Estimated by a model fitted to DFT

compound  method  remark  result
rhombohedral KLuS2(10-14) on rhombohedral RbDyO2(10-14)  ML-estimated r²SCAN+rVV10  -  work per unit area to separate the interface into two free surfaces 0.7 J/m2
cubic SrHg(100) on tetragonal VNi3(001)  ML-estimated r²SCAN+rVV10  -  work per unit area to separate the interface into two free surfaces 2.4 J/m2
hexagonal Mg(10-11) on fcc Pd(100)  ML-estimated r²SCAN+rVV10  -  work per unit area to separate the interface into two free surfaces 3.9 J/m2
P4/nmm WO3(001) on Fm-3m NaF(100)  ML-estimated r²SCAN+rVV10  -  work per unit area to separate the interface into two free surfaces 0.2 J/m2
C15 MgCu2(100) on tetragonal Sr4P2O(001)  ML-estimated r²SCAN+rVV10  this method failed a lab check: work of separation  work per unit area to separate the interface into two free surfaces 2 J/m2
Hf(0001) on W2C(101) (ζ-Fe2N structure)  ML-estimated r²SCAN+rVV10  this method has passed no lab check, and failed one on pairs that react  reversible work per unit area to separate the interface into two free surfaces 4.8 J/m2
Fm-3m KBr(100) on P63/mmc GaSe(0001)  ML-estimated r²SCAN+rVV10  -  work per unit area to separate the interface into two free surfaces 0.2 J/m2
bcc Cs(110) on 413 MAX phase AlTi4N3(0001)  ML-estimated r²SCAN+rVV10  -  work per unit area to separate the interface into two free surfaces 0.9 J/m2